ML-r²SCAN gives WPtPd₂Co₂Cd in P2/m an energy gain of the FM state over the most stable alternative spin configuration of -19 meV per magnetic atom.

ML-r²SCAN predicts that apatite-type Sr₅P₃O₁₂Br has a vibrational contribution to the free energy at 50 K of 75 meV atom⁻¹.

ML-r²SCAN shifted to the HSE06 gap predicts that Cu₆Zn₃GeSb₃S₁₄ in P1̄ has an optical absorption coefficient for vertical transitions at a wavelength of 589 nm of 10 per μm.

ML-r²SCAN gives Hf6Ge3W2C5 in Cmcm a specific heat c_v at 298 K of 0.19 J/g·K.

ML-r²SCAN gives SrClF in P4/nmm (calculated at 300 K) a lattice contribution to the thermal diffusivity of 1.8 mm²/s.

ML-r²SCAN+U gives V3CuGe4F16 in C2/c a paramagnetic Curie temperature θ_p of -12 K.

ML-r²SCAN+U shifted to the HSE06 gap gives Ag2CuNiF6 in Aem2 an ideal solar conversion efficiency of a 0.5 micron thick PV cell without phonon-assisted absorption of 1 %.

ML-r²SCAN predicts that In₂Ir₂RuHf in Cmmm has a Young modulus of 235 GPa.